Crystal, Symmetry, Method, Average sound speed v_avg [km s⁻¹]
orthorhombic CoDy2MgO5, Immm, ML-r²SCAN+U, 3.60
orthorhombic Ti8Ru4La, Ama2, ML-r2SCAN, 2.83
monoclinic C12H10K2P4O10, P21/m, ML-r²SCAN+rVV10, 2.32
Ti4VS5, C2/m, ML-r2SCAN, 4.72
rhombohedral Ba2MgAl3B12Mo4, R3, ML-r2SCAN, 4.66
monoclinic VCrSr2O7, Cm, ML-r²SCAN+U, 2.99
Nb5Pt8, C2/m, ML-r²SCAN+rVV10, 2.67
monoclinic LiLaCaTe3, P21/m, ML-r²SCAN+rVV10, 2.26
monoclinic Sc2VNbAs4, P2/m, ML-r2SCAN, 3.72
VZnCoAg3O, C2/c, ML-r²SCAN+U, 2.33
SrY, P4/mmm, ML-r2SCAN, 2.21
V2OSe3, P-6m2, ML-r²SCAN+rVV10, 2.26
orthorhombic InLaBaTe3, Pnma, ML-r²SCAN+rVV10, 1.92
cubic InAuNb6, Pm-3, ML-r2SCAN, 2.53
rhombohedral Zr3SrP4, R-3m, ML-r2SCAN, 4.13
hexagonal Sb3CuAu2Al3, P-62m, ML-r2SCAN, 1.85
tetragonal MgScSiGePt4, P4mm, ML-r2SCAN, 2.49
tetragonal Zn5Y4Mg, P4/mmm, ML-r2SCAN, 2.85
monoclinic Sn3Sm2La2O12, P21, ML-r2SCAN, 3.74
Nb8Al3, C2/m, ML-r2SCAN, 3.31
Mg4PdIn2, C2/m, ML-r2SCAN, 2.50
monoclinic In5Te8, C2/m, ML-r²SCAN+rVV10, 1.48
monoclinic Mo2MnSbO8, C2/c, ML-r2SCAN, 3.46
SrCrO3, P212121, ML-r²SCAN+U, 4.05